Learned estimates of DFT results for real and hypothetical materials (not simulated directly)

ML-r2SCAN run on monoclinic CaBe(CO3)2 (space group C2/c, #15) finished: static dielectric constant = 6.9
ML-r2SCAN+U and HSE06 run on triclinic Cs3K2RbV2F12 (space group P-1, #2) finished: static dielectric constant = 7.2
ML-r2SCAN and HSE06 run on cubic KLi3Pa4O12 (space group Im-3, #204) finished: static dielectric constant = 22.4
ML-r2SCAN run on orthorhombic Mg2OS (space group Pmmn, #59) finished: static dielectric constant = 14.0
ML-HSEsol run on trigonal Li3Be2ZnAs3 (space group P3m1, #156) finished: static dielectric constant = 16.0
ML-r2SCAN run on monoclinic SrCoMnN2 (space group Cc, #9) finished: static dielectric constant = 18.8
ML-r2SCAN and r2SCAN+rVV10 run on monoclinic InAl2Sb3 (space group Cc, #9) finished: static dielectric constant = 12.8
ML-r2SCAN run on cubic Ba7SrH16 (space group Fm-3m, #225) finished: static dielectric constant = 11.9